Estimated by a model fitted to DFT

estimated HSE predicts that a substitutional yttrium impurity at the indium site complexed with a phosphorus-on-indium antisite defect in zincblende indium monophosphide [F-43m] (remark: shallow levels aren't counted) has a transition level below conduction band (+2/+1) of 0.41 eV.
ML-estimated HSE gives a carbon vacancy complexed with a substitutional germanium impurity at the silicon site in 3C-carborundum (remark: shallow levels aren't counted) a transition level below conduction band (+2/+1) of 0.53 eV.
estimated HSE predicts that a substitutional zirconium impurity at the magnesium site complexed with a substitutional manganese impurity at the magnesium site in periclase (magnesium monoxide) (remark: shallow levels aren't counted) has a transition level below conduction band (+3/+2) of 5.06 eV.